Surrogate-model predictions

With estimated HSE06, we obtain for a substitutional silicon impurity at the indium site complexed with a substitutional sodium impurity at the indium site in bixbyite In2O3 an E_b (positive if bound) for Na_In⁺ + Si_In⁺ ⇌ (Na_In–Si_In)²⁺ of 0.9 eV. Calculations on a substitutional lanthanum impurity at the aluminum site complexed with a substitutional iron impurity at the aluminum site in α-Al2O3 [R-3c] with ML-HSE06 yield an E_b (positive if bound) for Fe_Al⁻ + La_Al⁰ ⇌ (Fe_Al–La_Al)⁻ of 0.27 eV. Calculations on Sn on Si's site next to a vacancy of Si in beta-Si3N4 [P63/m] with ML-predicted HSE06 yield an E_b (positive if bound) for Sn_Si⁰ + v_Si⁰ + h⁺ ⇌ (Sn_Si–v_Si)⁺ of 1.29 eV. With ML-predicted HSE06, we obtain for Na on Si's site next to Sn on Si's site in alpha-quartz SiO2 [P3221] an E_b (positive if bound) for Na_Si⁻ + Sn_Si⁰ ⇌ (Na_Si–Sn_Si)⁻ of 1.01 eV. Calculations on Al on Ti's site next to Fe on Ti's site in tetragonal SrTiO3 [I4/mcm] with ML-predicted HSE06 yield an E_b (positive if bound) for Al_Ti⁻ + Fe_Ti⁺ ⇌ (Al_Ti–Fe_Ti)⁰ of 0.07 eV. Calculations on fluorine in an interstitial position complexed with a substitutional tantalum impurity at the germanium site in zinc-blende Si0.5Ge0.5 (atomically ordered alloy) with surrogate HSE06 yield an E_b (positive if bound) for Ta_Ge⁺ + F_i⁺ ⇌ (Ta_Ge–F_i)²⁺ of 0.2 eV. With surrogate HSE06, we obtain for a substitutional tantalum impurity at the hafnium site complexed with a substitutional scandium impurity at the hafnium site in monoclinic HfO2 [P21/c] an E_b (positive if bound) for n-type limit, E_F = E_c of -0.15 eV. Calculations on vanadium in an interstitial position complexed with a missing sulfur atom in molybdenite (MoS2) [P63/mmc] with ML-HSE06 yield an E_b (positive if bound) for neutral pair from neutral constituents of 2.77 eV. Calculations on Cd on Zn's site next to interstitial N in wurtzite ZnO [P63mc] with estimated HSE06 yield an E_b (positive if bound) for p-type limit, E_F = E_v of -0.06 eV. Calculations on Cd on Si's site next to interstitial F in 4H-SiC [P63mc] with ML-predicted HSE06 yield an E_b (positive if bound) for E_F = E_v + E_g/2 of 0.11 eV. Calculations on As on Ga's site next to In on Ga's site in zinc-blende GaAs [F-43m] with estimated HSE06 yield an E_b (positive if bound) for As_Ga⁰ + In_Ga⁰ ⇌ (As_Ga–In_Ga)⁰ of 0.08 eV. With surrogate HSE06, we obtain for potassium in an interstitial position complexed with a sulfur substitutional in cubic diamond (C) an E_b (positive if bound) for S_C⁰ + K_i⁺ ⇌ (S_C–K_i)⁺ of 0.78 eV. Calculations on sodium in an interstitial position complexed with a substitutional yttrium impurity at the titanium site in anatase (TiO2) with surrogate HSE06 yield an E_b (positive if bound) for Y_Ti⁻ + Na_i⁺ ⇌ (Y_Ti–Na_i)⁰ of 0.06 eV. Calculations on Cl on P's site next to F on P's site in zinc-blende InP [F-43m] with surrogate HSE06 yield an E_b (positive if bound) for Cl_P²⁺ + F_P²⁺ ⇌ (Cl_P–F_P)⁴⁺ of -0.79 eV. With ML-estimated HSE06, we obtain for N on O's site next to Zn on Zr's site in ZrSiO4 [I41/amd] an E_b (positive if bound) for N_O⁰ + Zn_Zr²⁻ ⇌ (N_O–Zn_Zr)²⁻ of 0.3 eV. Calculations on copper in an interstitial position complexed with a substitutional magnesium impurity at the tungsten site in tungstenite (WS2) [P63/mmc] with ML-HSE06 yield an E_b (positive if bound) for Mg_W⁻ + Cu_i⁺ ⇌ (Mg_W–Cu_i)⁰ of 1.07 eV. With ML-HSE06, we obtain for chlorine in an interstitial position complexed with a substitutional calcium impurity at the gallium site in wurtzite GaN [P63mc] an E_b (positive if bound) for Ca_Ga⁻ + Cl_i⁰ ⇌ (Ca_Ga–Cl_i)⁻ of 0.62 eV. Calculations on a substitutional tantalum impurity at the hafnium site complexed with a substitutional manganese impurity at the hafnium site in ordered Hf0.5Zr0.5O2 [Pc] (atomically ordered alloy) with ML-HSE06 yield an E_b (positive if bound) for Mn_Hf³⁺ + Ta_Hf⁺ ⇌ (Mn_Hf–Ta_Hf)⁴⁺ of -0.14 eV. With ML-predicted HSE06, we obtain for beryllium in an interstitial position complexed with a substitutional iron impurity at the aluminum site in wurtzite AlN an E_b (positive if bound) for E_F = E_v + E_g/2 of 1.52 eV. With ML-estimated HSE06, we obtain for a substitutional niobium impurity at the boron site complexed with a substitutional lanthanum impurity at the boron site in h-BN [P63/mmc] an E_b (positive if bound) for La_B⁰ + Nb_B⁰ ⇌ (La_B–Nb_B)⁰ of 1.01 eV. With ML-estimated HSE06, we obtain for Ba on W's site next to Mg on W's site in 2H-WSe2 [P63/mmc] an E_b (positive if bound) for Ba_W⁻ + Mg_W⁻ ⇌ (Ba_W–Mg_W)²⁻ of 1.41 eV. Calculations on a substitutional molybdenum impurity at the gallium site complexed with a substitutional hafnium impurity at the gallium site in beta-Ga2O3 with surrogate HSE06 yield an E_b (positive if bound) for Hf_Ga⁺ + Mo_Ga⁺ ⇌ (Hf_Ga–Mo_Ga)²⁺ of -0.32 eV. Calculations on Al on Si's site next to interstitial Cl in HfSiO4 [I41/amd] with ML-HSE06 yield an E_b (positive if bound) for Al_Si⁻ + Cl_i⁰ ⇌ (Al_Si–Cl_i)⁻ of 0.41 eV. With ML-predicted HSE06, we obtain for Al on Si's site next to Mg on Si's site in diamond cubic Si [Fd-3m] an E_b (positive if bound) for Al_Si⁻ + Mg_Si⁰ ⇌ (Al_Si–Mg_Si)⁻ of 0.94 eV.